Properties predicted by machine learning for known or invented materials (not calculations):

P-43m Cu₃VSe₄(110)/Cmc2₁ BaZnF₄(010) interface by ML-r2SCAN+rVV10 (remark: this method failed a lab check) => work of separation 0.52 J m-2
amorphous Hf50Y42Sr8 oxynitride with 20% N by ML-r2SCAN with HSE06's shift (remark: a learned potential made the glass; this method failed a lab check) => estimated E_g (Tauc) 3.86 eV
interface of In₀.₃₇₅Al₀.₆₂₅As₀.₅₆₂₅Sb₀.₄₃₇₅ with In₀.₈₇₅Al₀.₁₂₅As₀.₄₃₇₅P₀.₅₆₂₅ on InP(001) by ML-HSE06+SOC (remark: this method failed a lab check) => barrier height for holes going from In₀.₃₇₅Al₀.₆₂₅As₀.₅₆₂₅Sb₀.₄₃₇₅ to In₀.₈₇₅Al₀.₁₂₅As₀.₄₃₇₅P₀.₅₆₂₅ 0.51 eV
CaAgP₃O₉ in P2₁2₁2₁ by ML-r2SCAN (remark: without LO-TO splitting) => ω_max(Γ) 1289 cm^-1